C3H6CuO7P [P-1]
functional: ML-r2SCAN+rVV10
arithmetic mean of the phonon frequencies: 952 cm^-1

Al4Fe2S2O15 [P-1]
functional: ML-r2SCAN
arithmetic mean of the phonon frequencies: 500 cm^-1

Lu2ZnO4 [Cmce]
functional: ML-r2SCAN
arithmetic mean of the phonon frequencies: 303 cm^-1

zinc niobium sulfide (ZnNb$_{2}$S$_{4}$) [#58]
functional: ML-r2SCAN
arithmetic mean of the phonon frequencies: 255 cm^-1